| Crystal | Method | Remark | Result |
|---|---|---|---|
| La0.5Bi0.5Al0.25Sc0.75O3/BaTiO3 on SrHf0.75Sn0.25O3(001) | an ML model of a dielectric-dependent hybrid + spin-orbit coupling | this method failed a lab check | conduction band offset Ec(BaTiO₃) − Ec(La₀.₅Bi₀.₅Al₀.₂₅Sc₀.₇₅O₃) -1.14 eV |
| PbHf₀.₇₅Sn₀.₂₅O₃/KTa₀.₇₅Sb₀.₂₅O₃, pseudomorphic on NdGaO₃(001) | an ML model of a dielectric-dependent hybrid + spin-orbit coupling | this method failed a lab check | conduction band offset Ec(KTa₀.₇₅Sb₀.₂₅O₃) − Ec(PbHf₀.₇₅Sn₀.₂₅O₃) -0.08 eV |
| β-Al₁.₂₅In₀.₂₅Ga₀.₅O₃/β-Al₀.₅In₀.₂₅Ga₁.₂₅O₃, pseudomorphic on β-Ga₂O₃(001) | an ML model of a dielectric-dependent hybrid + spin-orbit coupling | this method failed a lab check | conduction band offset Ec(β-Al₀.₅In₀.₂₅Ga₁.₂₅O₃) − Ec(β-Al₁.₂₅In₀.₂₅Ga₀.₅O₃) -0.46 eV |
| β-Al1.5In0.5O3/β-In0.25Ga1.75O3 on β-Ga2O3(001) | an ML model of a dielectric-dependent hybrid + spin-orbit coupling | this method failed a lab check | conduction band offset Ec(β-In₀.₂₅Ga₁.₇₅O₃) − Ec(β-Al₁.₅In₀.₅O₃) -0.95 eV |
| K₀.₅Na₀.₅Ta₀.₅Nb₀.₅O₃/SrZr₀.₂₅Hf₀.₇₅O₃, pseudomorphic on Ca₀.₅Pb₀.₅Zr₀.₅Hf₀.₅O₃(001) | an ML model of a dielectric-dependent hybrid + spin-orbit coupling | this method failed a lab check | conduction band offset Ec(SrZr₀.₂₅Hf₀.₇₅O₃) − Ec(K₀.₅Na₀.₅Ta₀.₅Nb₀.₅O₃) 2.47 eV |
| β-In₀.₂₅Ga₁.₇₅O₃/β-Al₀.₂₅In₀.₅Ga₁.₂₅O₃, pseudomorphic on β-Al₀.₇₅In₀.₅Ga₀.₇₅O₃(010) | an ML model of a dielectric-dependent hybrid + spin-orbit coupling | this method failed a lab check | conduction band offset Ec(β-Al₀.₂₅In₀.₅Ga₁.₂₅O₃) − Ec(β-In₀.₂₅Ga₁.₇₅O₃) -0.03 eV |
| YScO3/Sr0.5Pb0.5SnO3 on K0.5Ag0.5TaO3(001) | an ML model of a dielectric-dependent hybrid + spin-orbit coupling | this method failed a lab check | conduction band offset Ec(Sr₀.₅Pb₀.₅SnO₃) − Ec(YScO₃) -2.84 eV |
| β-In₀.₂₅Ga₁.₇₅O₃/β-AlGaO₃, pseudomorphic on β-In₀.₂₅Ga₁.₇₅O₃(001) | an ML model of a dielectric-dependent hybrid + spin-orbit coupling | this method failed a lab check | conduction band offset Ec(β-AlGaO₃) − Ec(β-In₀.₂₅Ga₁.₇₅O₃) 0.96 eV |
| K₀.₅Na₀.₅NbO₃/CaZrO₃, pseudomorphic on Sr₀.₅Ca₀.₅HfO₃(001) | an ML model of a dielectric-dependent hybrid + spin-orbit coupling | this method failed a lab check | conduction band offset Ec(CaZrO₃) − Ec(K₀.₅Na₀.₅NbO₃) 2.64 eV |
| CaSnO₃/BaTi₀.₅Ge₀.₅O₃, pseudomorphic on LaAlO₃(001) | an ML model of a dielectric-dependent hybrid + spin-orbit coupling | this method failed a lab check | conduction band offset Ec(BaTi₀.₅Ge₀.₅O₃) − Ec(CaSnO₃) -0.05 eV |
| β-Al₁.₂₅Ga₀.₇₅O₃/β-Al₁.₅In₀.₂₅Ga₀.₂₅O₃, pseudomorphic on β-Al₀.₅Ga₁.₅O₃(010) | an ML model of a dielectric-dependent hybrid + spin-orbit coupling | this method failed a lab check | conduction band offset Ec(β-Al₁.₅In₀.₂₅Ga₀.₂₅O₃) − Ec(β-Al₁.₂₅Ga₀.₇₅O₃) -0.38 eV |
| PbSnO3/SrZrO3 on NdScO3(001) | an ML model of a dielectric-dependent hybrid + spin-orbit coupling | this method failed a lab check | conduction band offset Ec(SrZrO₃) − Ec(PbSnO₃) 1.80 eV |